Sc2BaTe4 (Pnma), H in an interstitial position | an ML model of the study of a defect (r2SCAN+rVV10, against HSE06's band edges) (remark: further charges may be stable) | ΔEf of the defect at midgap under optimal growth conditions for its formation 1.80 eV
Nb2Ca4O9 (P21/c), W replacing Nb, under the most favorable growth conditions for the defect | ML-r2SCAN with HSE06 band edges (remark: further charges may be stable) | ΔHf (EF = E_VBM + Eg/2) -1.43 eV
C14H9Cl2N3O3S (P-1), B in an interstitial position | an ML model of the study of a defect (r2SCAN, against HSE06's band edges) (remark: further charges may be stable) | ΔEf of the defect at midgap under optimal growth conditions for its formation 4.24 eV
MoSeS (P63mc), H in an interstitial position | an ML model of the study of a defect (r2SCAN+rVV10, against HSE06's band edges) (remark: further charges may be stable) | ΔEf of the defect at midgap under optimal growth conditions for its formation 1.88 eV
C8H6CrO4 (P-1), P replacing Cr, under the most favorable growth conditions for the defect | ML-r2SCAN with HSE06 band edges (remark: further charges may be stable) | ΔHf (EF = E_VBM + Eg/2) 1.82 eV
Sn3Mg7BiLiO16 (P312), Sb replacing Sn, under the most favorable growth conditions for the defect | ML-r2SCAN with HSE06 band edges (remark: further charges may be stable) | ΔHf (EF = E_VBM + Eg/2) -0.57 eV
Np2KRb2O7 (I4/mmm), Cl replacing O, under the most favorable growth conditions for the defect | ML-r2SCAN with HSE06 band edges (remark: further charges may be stable) | ΔHf (EF = E_VBM + Eg/2) 1.34 eV
BiSnSbO6 (P-31c), Al on Sn's site, in the growth that favours it most | ML-r2SCAN with HSE06 band edges (remark: further charges may be stable) | ΔHf (EF = E_VBM + Eg/2) -0.06 eV
MoAgSr2O6 (P21/c), antisite Mo on the Sr sublattice, under the most favorable growth conditions for the defect | ML-r2SCAN with HSE06 band edges (remark: further charges may be stable) | ΔHf (EF = E_VBM + Eg/2) 2.07 eV
Cu2CdSnSe2S2 (C2), Al on Sn's site, in the growth that favours it most | ML-r2SCAN with HSE06 band edges (remark: further charges may be stable) | ΔHf (EF = E_VBM + Eg/2) 0.63 eV
MnN2F2 (C2/m), native N interstitial, under the most favorable growth conditions for the defect | ML-r2SCAN+rVV10 with HSE06 band edges (remark: further charges may be stable) | ΔHf (EF = E_VBM + Eg/2) 3.03 eV
Bi2O2Te (I4/mmm), Pb on Bi's site | an ML model of the study of a defect (r2SCAN, against HSE06's band edges) (remark: further charges may be stable) | ΔEf of the defect at midgap under optimal growth conditions for its formation 0.27 eV
ordered Si0.5Ge0.5O2 (C2/c), Cu in an interstitial position | an ML model of the study of a defect (r2SCAN, against HSE06's band edges) (remark: further charges may be stable) | ΔEf of the defect at midgap under optimal growth conditions for its formation 1.26 eV
BaGeO3 (C2/c), Cl on O's site, in the growth that favours it most | ML-r2SCAN with HSE06 band edges (remark: further charges may be stable) | ΔHf (EF = E_VBM + Eg/2) 1.36 eV
Sc2Si2O7 (P21/m), Nb replacing Si | an ML model of the study of a defect (r2SCAN, against HSE06's band edges) (remark: further charges may be stable) | ΔEf of the defect at midgap under optimal growth conditions for its formation 0.98 eV
MnS2 (Pa-3), S vacancy, under the most favorable growth conditions for the defect | ML-r2SCAN with HSE06 band edges (remark: further charges may be stable) | ΔHf (EF = E_VBM + Eg/2) 1.12 eV
MgPdN2 (Fd-3m), Gd on Pd's site | an ML model of the study of a defect (r2SCAN+rVV10, against HSE06's band edges, with one trapped carrier's self-interaction removed) (remark: further charges may be stable) | ΔEf of the defect at midgap under optimal growth conditions for its formation 2.66 eV
WAl2O6 (P-31m), H in an interstitial position | an ML model of the study of a defect (r2SCAN, against HSE06's band edges, with one trapped carrier's self-interaction removed) (remark: further charges may be stable) | ΔEf of the defect at midgap under optimal growth conditions for its formation -0.08 eV
TiMg2O4 (P-62m), native O interstitial | an ML model of the study of a defect (r2SCAN, against HSE06's band edges) (remark: further charges may be stable) | ΔEf of the defect at midgap under optimal growth conditions for its formation 2.47 eV
Mn2Li8PoN4 (I41md), Si replacing N, under the most favorable growth conditions for the defect | ML-r2SCAN with HSE06 band edges (remark: further charges may be stable) | ΔHf (EF = E_VBM + Eg/2) 4.07 eV
Rb2Tl2Zn2SeS5 (P212121), S on Zn's site, in the growth that favours it most | ML-r2SCAN+rVV10 with HSE06 band edges (remark: further charges may be stable) | ΔHf (EF = E_VBM + Eg/2) 1.43 eV
BeLi2GeS4 (I-4), Ge vacancy, under the most favorable growth conditions for the defect | ML-r2SCAN with HSE06 band edges (remark: further charges may be stable) | ΔHf (EF = E_VBM + Eg/2) 2.66 eV
BaPt2S3 (P41212), Y on Ba's site, in the growth that favours it most | ML-r2SCAN with HSE06 band edges (remark: further charges may be stable) | ΔHf (EF = E_VBM + Eg/2) 1.93 eV
Y2O3 (C2/m), Zr replacing Y, under the most favorable growth conditions for the defect | ML-r2SCAN with HSE06 band edges (remark: further charges may be stable) | ΔHf (EF = E_VBM + Eg/2) -1.26 eV